These calculated values have been blurred a little, so none is exact.

Turning to Cmcm ZrSi2(010) on Fm-3m SrTe(100) (remark: this method failed a lab check: a barrier's change between two metals on one substrate), the approximate r²SCAN+rVV10 with HSE06 band edges electron barrier amounts to about 0.01 eV.
Modelling a tetragonal Nb3Si2(100)/rocksaline MgMoN2(0001) stack (remark: this method failed a lab check: a barrier's change between two metals on one substrate) with approximate r²SCAN+rVV10 with HSE06 band edges, one finds that the electron barrier is 0.55 eV.
For the electron barrier for O-terminated diamond(100) covered by ScGa (remark: this method failed its lab check), the approximate r²SCAN with HSE06 band edges value is about 3.25 eV.
At the approximate r²SCAN+rVV10 with HSE06 band edges level, the electron barrier for Fddd TiSi2(111) on P42/mnm TiO2(100) (remark: this method failed a lab check: a barrier's change between two metals on one substrate) is 1.0 eV.
What does approximate r²SCAN with HSE06 band edges give for the electron barrier of HfRh3 on GaP(001) (remark: this method failed its lab check)? 1.34 eV.
Our approximate r²SCAN with HSE06 band edges estimate of the electron barrier for gallium nitride (000-1) covered by Pd2As (remark: this method failed its lab check) is about 3.4 eV.
For Pm-3m FeCo(110) on Pnma LaFeO3(100) (remark: this method failed a lab check: a barrier's change between two metals on one substrate), we find the approximate r²SCAN+rVV10 with HSE06 band edges electron barrier to be 0.80 eV.
In the approximate r²SCAN with HSE06 band edges description of Y2C on 6H-SiC(000-1) (remark: this method failed its lab check), the electron barrier is 2.36 eV.
The approximate r²SCAN with HSE06 band edges prediction for the electron barrier of InGaP2(110) covered by hafnium (remark: this method failed a lab check: a barrier's change between two contacts on one III–V crystal; this method failed a lab check: a barrier's change between two nitrides or other such compounds on Si or Ge) is 0.5 eV.
Density functional theory with approximate r²SCAN+rVV10 with HSE06 band edges puts the electron barrier for a hexagonal vanadium aluminum carbide (0001)/orthorhombic CsCuO(110) stack (remark: this method failed a lab check: a barrier's change between two metals on one substrate) at about 1.64 eV.
If approximate r²SCAN+rVV10 with HSE06 band edges is used for a tantalum nitride (10-11) [P-62m]/cubic cesium lead fluoride (100) stack (remark: this method failed a lab check: a barrier's change between two metals on one substrate), the resulting electron barrier is 1.0 eV.
Based on approximate r²SCAN with HSE06 band edges, the electron barrier for silicon(110) covered by barium monosilicide, with interfacial La (remark: this method failed its lab check) is estimated at 0.4 eV.
Evaluating the electron barrier for P-6m2 WC(10-11) on I-42d MgSiAs2(110) (remark: this method failed a lab check: a barrier's change between two metals on one substrate) with approximate r²SCAN+rVV10 with HSE06 band edges gives 1.22 eV.
Approximate r²SCAN with HSE06 band edges puts the electron barrier for gallium phosphide (110) covered by sodium (remark: this method failed a lab check: a barrier's change between two contacts on one III–V crystal; this method failed a lab check: a barrier's change between two nitrides or other such compounds on Si or Ge) at about 1.44 eV.
The electron barrier that approximate r²SCAN with HSE06 band edges assigns to 4H-SiC(0001) covered by yttrium monotelluride (remark: this method failed its lab check) is about 0.92 eV.
For a tetragonal dicobalt boride (110)/cubic germanium telluride (111) stack (remark: this method failed a lab check: a barrier's change between two metals on one substrate), we find the approximate r²SCAN+rVV10 with HSE06 band edges electron barrier to be 0.2 eV.
We report the approximate r²SCAN+rVV10 with HSE06 band edges electron barrier for an orthorhombic V3B4(001)/monoclinic Ba2Bi2O5(100) stack (remark: this method failed a lab check: a barrier's change between two metals on one substrate) as about 0.9 eV.
In the case of CdZnTe2(001) covered by platinum (remark: this method failed a lab check: a barrier's change between two contacts on one III–V crystal; this method failed a lab check: a barrier's change between two nitrides or other such compounds on Si or Ge), the electron barrier from approximate r²SCAN with HSE06 band edges is about 0.54 eV.
